Learned estimates of DFT results for known or invented materials (not calculations)

Pd3Pb deposited on Si(001) by ML-r2SCAN with HSE06 band edges (remark: this method failed a lab check) => electron barrier 0.6 eV
MgEr deposited on diamond(001) by ML-r2SCAN with HSE06 band edges (remark: this method failed a lab check; 4f levels left out) => electron barrier 4.4 eV
TiPt8 deposited on 4H-SiC(000-1) by ML-r2SCAN with HSE06 band edges (remark: this method failed a lab check) => electron barrier 1.0 eV
TaPt3 deposited on β-Ga2O3(100) by ML-r2SCAN with HSE06 band edges (remark: this method failed a lab check) => electron barrier 0.8 eV
Ti3SiC2 deposited on β-Ga2O3(-201) by ML-r2SCAN with HSE06 band edges (remark: this method failed a lab check) => electron barrier -0.4 eV
V2Ga5 deposited on AlGaAs2(001) by ML-r2SCAN with HSE06 band edges (remark: this method failed a lab check) => electron barrier 0.9 eV
VZn3 deposited on Si(110) by ML-r2SCAN with HSE06 band edges (remark: this method failed a lab check) => electron barrier 0.5 eV
YZn deposited on β-Ga2O3(001) by ML-r2SCAN with HSE06 band edges (remark: this method failed a lab check) => electron barrier -0.1 eV